# Estimates from a network trained on simulations for real and hypothetical materials (not first-principles results)

ML-r²SCAN+rVV10 predicts that C28H22Cl4N2Re (P-1) has a hole mass of 18 m_e.
ML-r²SCAN+U predicts that tetragonal Ta4MnCo3O15 (P4/mbm, no. 127) has a hole mass of 7 m_e.
ML-r2SCAN meta-GGA gives tetragonal La3Sb2O2N5 (I4/mmm, no. 139) a hole mass of 0.8 m_e.
ML-r2SCAN meta-GGA predicts that triclinic TlTa2EuCa4S2O17 (P-1, no. 2) has a hole mass of 20 m_e.
ML-r²SCAN+rVV10 gives Cd3ClF5 (R-3m) a hole mass of 4 m_e.
ML-r2SCAN meta-GGA predicts that monoclinic BiSr8KP4O21 (Cc, no. 9) has a hole mass of 14 m_e.
ML-r²SCAN+rVV10 gives monoclinic C6H8N2S4 (P21/c, no. 14) a hole mass of 5 m_e.
ML-r²SCAN+rVV10 predicts that monoclinic AgSeP2O8 (C2/m, no. 12) has a hole mass of 3.1 m_e.
ML-r2SCAN meta-GGA gives RbLiAsPH4O8 (C2) a hole mass of 16 m_e.
ML-r²SCAN+U predicts that tetragonal Ni2Li5O2F5 (I4/mmm, no. 139) has a hole mass of 1.8 m_e.
ML-r²SCAN+rVV10 predicts that tetragonal GaNaCs2Sb2 (P41, no. 76) has a hole mass of 1.4 m_e.
ML-r2SCAN meta-GGA gives monoclinic NbAl3O6 (P21/c, no. 14) a hole mass of 4 m_e.
ML-r²SCAN+rVV10 gives rhombohedral Na3As3US8 (R-3m, no. 166) a hole mass of 7 m_e.
ML-r2SCAN meta-GGA predicts that orthorhombic MgNaRbP2O7 (Cmc21, no. 36) has a hole mass of 8 m_e.
ML-r²SCAN+rVV10 gives Sr3Cd6Sb2As12 (R3m) a hole mass of 0.5 m_e.
ML-r²SCAN+rVV10 predicts that monoclinic Pb6InTl3Br16 (C2/m, no. 12) has a hole mass of 2.0 m_e.
ML-r2SCAN meta-GGA gives Sc4Al2P3H9O21 (Pnma) a hole mass of 8 m_e.
ML-r²SCAN+rVV10 predicts that trigonal Ga6Al4Sb5As15 (P31, no. 144) has a hole mass of 0.4 m_e.
ML-r2SCAN meta-GGA gives hexagonal BaBF10P (P-62m, no. 189) a hole mass of 18 m_e.
ML-r2SCAN meta-GGA predicts that hexagonal Ba5Re3O18N (P63cm, no. 185) has a hole mass of 18 m_e.
ML-r2SCAN meta-GGA gives tetragonal Na3F4 (I-42d, no. 122) a hole mass of 11 m_e.
ML-r2SCAN meta-GGA gives monoclinic Mg3Ag2I8 (C2/m, no. 12) a hole mass of 1.4 m_e.
ML-r2SCAN meta-GGA gives monoclinic HgS2O7 (P21/c, no. 14) a hole mass of 5 m_e.
ML-r²SCAN+U predicts that hexagonal Mn3Fe5O12F (P63/m, no. 176) has a hole mass of 4 m_e.